Output of a DFT surrogate for known or invented materials (not calculations)

| Compound | Symmetry | Theory | Static relative permittivity |
|---|---|---|---|
| C1 In1 Mg2 O5 | #55 | ML-r2SCAN+U and HSE06 | 8.9 |
| colquiriite-type LiCaFeF6 | - | ML-r2SCAN | 7.5 |
| lepidocrocite-type VO(OH) | #36 | ML-r2SCAN and r2SCAN+rVV10 | 10.6 |
| F7 La1 O1 Pr1 Sc1 | #225 | ML-r2SCAN0 | 10.2 |
| As1 In7 P6 | #119 | ML-r2SCAN and r2SCAN+rVV10 | 12.7 |
| Hg1 Mg1 O6 Sr1 Te1 | #216 | ML-r2SCAN | 20.3 |
| Fr2 O3 Zn2 | #12 | ML-r2SCAN | 13.1 |
| Ba2 Br1 Sb1 | #166 | ML-HSEsol | 13.9 |
| Be1 C1 N2 | #7 | ML-r2SCANh | 7.1 |
| In1 Li1 Mg2 Te4 | #121 | ML-r2SCAN and r2SCAN+rVV10 | 8.0 |
| In8 K3 La9 S27 | #87 | ML-r2SCANh | 17.1 |
| Lu3 O6 Rh1 | #148 | ML-r2SCANh | 11.7 |
| As1 Bi1 S1 Se2 | #160 | ML-r2SCAN and r2SCAN+rVV10 | 122 |
| O4 P1 Sb1 | #11 | ML-r2SCAN and r2SCAN+rVV10 | 16.0 |
| H1 Nb1 O4 S1 | #95 | ML-r2SCAN | 12.9 |
| Ca2 Hf1 S4 | #55 | ML-r2SCAN | 31.1 |
| Cd1 Cu2 Ge3 S8 | #1 | ML-r2SCAN and r2SCAN+rVV10 | 10.0 |
| Cu1 F12 Ra2 V1 Y1 | #88 | ML-r2SCAN+U and HSE06 | 10.3 |
| ZrTi2O5 | Cmc21 | ML-r2SCAN+U and HSE06 | 16.1 |
| Ba3 Hf1 O5 | #130 | ML-r2SCAN | 19.5 |
| Mg1 S3 Zn2 | #165 | ML-r2SCAN and r2SCAN+rVV10 | 10.6 |
| Ba2 F6 Mn1 | #139 | ML-r2SCAN+U and HSE06 | 15.6 |
| Na4 O24 Ra12 Sb3 Ta1 | #161 | ML-r2SCAN | 18.6 |
| CsC3ON3 | P21/c | ML-r2SCAN | 4.93 |
| ZnCr2O(PO4)2 | Fdd2 | ML-r2SCAN+U and HSE06 | 9.6 |
| Ca8 O7 S1 | #2 | ML-r2SCAN+rVV10 | 13.5 |
| Ba1 F7 Mn1 | #4 | ML-r2SCAN+U and HSE06 | 8.6 |
| Sr2PdTiO6 | P21/c | ML-r2SCAN | 46.7 |
| GdBiO3 | P21 | ML-PBEsol | 18.9 |
| Bi1 O3 Pd1 Rb1 | #12 | ML-r2SCAN | 11.6 |
| Cs4 Hf3 O9 | #11 | ML-r2SCAN | 10.8 |
| Ag2MgO4 | I41/amd | ML-r2SCAN+U and HSE06 | 8.8 |